Every entry in this file is a machine-learned estimate of what the listed functional would return, not a calculated or measured result. Some random noise has been added.

At the estimated r2SCAN level, the interface segregation energy for one B atom in an interstitial position where Fe3Si meets Si(111) (remark: an idealized interface) is -3.53 eV.
Within the estimated r2SCAN approximation, the interfacial dopant segregation energy for B at an interstitial site at the buried interface of ZrW2-covered Si(001) (remark: an idealized interface) takes the value -3.7 eV.
The interface segregation energy obtained with estimated r2SCAN for the B_i defect where Mo3Si meets Si(111) (remark: an idealized interface) is about -3.40 eV.
We report the estimated r2SCAN segregation energy per dopant atom for In at a site normally held by Si at the Si(001) face beneath a layer of amorphous AlO1.29N0.14 (remark: an idealized interface; a learned potential made the glass) as -0.5 eV.
The predicted segregation energy per atom (most stable interface position minus a position inside the semiconductor) for a substitutional Sb atom at an interface site in the V3Ge (relaxed from COD 1538974)/SiGe(110) stack (remark: an idealized interface), using estimated r2SCAN, is -1.1 eV.
For the segregation energy (energy change on moving the dopant from inside the semiconductor to its most stable interface site) for Ga occupying one Si site at an interface site in the ScNiSi/Si(001) stack (remark: an idealized interface), the estimated r2SCAN value is -1.1 eV.
The interfacial segregation energy that estimated r2SCAN assigns to the B interstitial placed at the LaGa2-on-Si(110) interface (remark: an idealized interface) is -2.6 eV.
For an interstitial H atom at the junction of Y5Ge3 and Si(111) (remark: an idealized interface), the interfacial dopant segregation energy expected from estimated r2SCAN is -1.54 eV.
We consider interstitial Ag at the plane of contact between amorphous Ti0.6Zn0.4O1.6 and SiGe(001) (remark: an idealized interface; a learned potential made the glass), for which the estimated r2SCAN segregation energy (best interface site versus semiconductor bulk, negative values favour pile-up) is -1.4 eV.
[estimated r2SCAN] The segregation energy for a single Mg atom replacing Si at the amorphous HfO1.22N0.52/SiGe(001) interface (remark: an idealized interface; a learned potential made the glass) is -1.55 eV.
The segregation energy per atom (most stable interface position minus a position inside the semiconductor) that estimated r2SCAN assigns to a single S atom replacing Ge at the junction of Mo (bcc) and Ge(110) (remark: an idealized interface) is about -2.91 eV.
For the segregation energy (minimum dopant energy over interface sites minus its energy within the semiconductor) of an interstitial Na atom at the junction of MoSi2 and Ge(111) (remark: an idealized interface), estimated r2SCAN yields 0.1 eV.
Estimated interface segregation energy (lowest-energy interface site minus semiconductor bulk site) for Mg substituting for Ge at an interface site in the Ru/Ge(111) stack (remark: an idealized interface) (estimated r2SCAN): -1.9 eV.
If you need the dopant segregation energy for an extra Sc atom between lattice sites at the interface of ZrGe2 on Ge(001) (remark: an idealized interface), estimated r2SCAN gives about -2.7 eV.
In this work, the energy of segregation (dopant at the optimal interface site minus dopant in the semiconductor) for an interface between NiGe and Si(111) containing a single N atom replacing Si (remark: an idealized interface) at the estimated r2SCAN level is -1.46 eV.
As for an extra Pt atom between lattice sites in the interfacial region of Pb (fcc)/Si(110) (remark: an idealized interface), the interface segregation energy with estimated r2SCAN comes out at -2.2 eV.
